an ML model of a dielectric-dependent hybrid + SOC predicts that a PbGe$_{0.75}$Zr$_{0.25}$O$_3$/CaSnO$_3$ heterostructure, coherently strained to (001)-oriented CaTiO$_3$ (remark: this method failed a lab check) has a valence-band edge of the first layer above that of the second layer of 1.61 eV.
an ML model of a dielectric-dependent hybrid + SOC predicts that a Pb$_{0.5}$Ca$_{0.5}$HfO$_3$/Sr$_{0.5}$Ca$_{0.5}$Hf$_{0.25}$Sn$_{0.75}$O$_3$ heterostructure, coherently strained to (001)-oriented BaSn$_{0.5}$Ge$_{0.5}$O$_3$ (remark: this method failed a lab check) has a valence-band edge of the first layer above that of the second layer of 1.67 eV.
an ML model of a dielectric-dependent hybrid + SOC gives a CaSnO$_3$/CaSnO$_3$ heterostructure, coherently strained to (001)-oriented Ba$_{0.5}$Pb$_{0.5}$TiO$_3$ (remark: this method failed a lab check) a valence-band edge of the first layer above that of the second layer of 0.00 eV.
an ML model of a dielectric-dependent hybrid + SOC gives a NaSbO$_3$/KNb$_{0.25}$Ta$_{0.75}$O$_3$ heterostructure, coherently strained to (001)-oriented LaAlO$_3$ (remark: this method failed a lab check) a valence-band edge of the first layer above that of the second layer of -0.82 eV.
an ML model of a dielectric-dependent hybrid + SOC predicts that a SrSnO$_3$/Pb$_{0.5}$Ca$_{0.5}$HfO$_3$ heterostructure, coherently strained to (001)-oriented Ca$_{0.5}$Pb$_{0.5}$TiO$_3$ (remark: this method failed a lab check) has a valence-band edge of the first layer above that of the second layer of -1.94 eV.
an ML model of a dielectric-dependent hybrid + SOC predicts that a Ba$_{0.5}$Pb$_{0.5}$Sn$_{0.75}$Ti$_{0.25}$O$_3$/BaZrO$_3$ heterostructure, coherently strained to (001)-oriented Sr$_{0.5}$Pb$_{0.5}$HfO$_3$ (remark: this method failed a lab check) has a valence-band edge of the first layer above that of the second layer of 0.50 eV.
an ML model of a dielectric-dependent hybrid + SOC predicts that a LaSc$_{0.25}$Al$_{0.75}$O$_3$/PbGe$_{0.75}$Ti$_{0.25}$O$_3$ heterostructure, coherently strained to (001)-oriented SrTiO$_3$ (remark: this method failed a lab check) has a valence-band edge of the first layer above that of the second layer of -1.03 eV.
an ML model of a dielectric-dependent hybrid + SOC predicts that a LaLuO$_3$/NaNbO$_3$ heterostructure, coherently strained to (001)-oriented SrHfO$_3$ (remark: this method failed a lab check) has a valence-band edge of the first layer above that of the second layer of 0.05 eV.
an ML model of a dielectric-dependent hybrid + SOC gives a CaGe$_{0.5}$Ti$_{0.5}$O$_3$/BiSc$_{0.25}$Al$_{0.75}$O$_3$ heterostructure, coherently strained to (001)-oriented Ba$_{0.5}$Pb$_{0.5}$Ti$_{0.25}$Ge$_{0.75}$O$_3$ (remark: this method failed a lab check) a valence-band edge of the first layer above that of the second layer of -0.97 eV.
an ML model of a dielectric-dependent hybrid + SOC gives a SrHfO$_3$/BiScO$_3$ heterostructure, coherently strained to (001)-oriented BaSn$_{0.5}$Ge$_{0.5}$O$_3$ (remark: this method failed a lab check) a valence-band edge of the first layer above that of the second layer of -1.30 eV.
an ML model of a dielectric-dependent hybrid + SOC predicts that a Bi$_{0.5}$Y$_{0.5}$InO$_3$/LaSc$_{0.25}$Al$_{0.75}$O$_3$ heterostructure, coherently strained to (001)-oriented KTa$_{0.25}$Sb$_{0.75}$O$_3$ (remark: this method failed a lab check) has a valence-band edge of the first layer above that of the second layer of 0.90 eV.
an ML model of a dielectric-dependent hybrid + SOC gives K0.5Ag0.5NbO3/K0.5Na0.5TaO3 on Ba0.5Pb0.5Zr0.5Ti0.5O3(001) (remark: this method failed a lab check) a valence-band edge of the first layer above that of the second layer of 0.35 eV.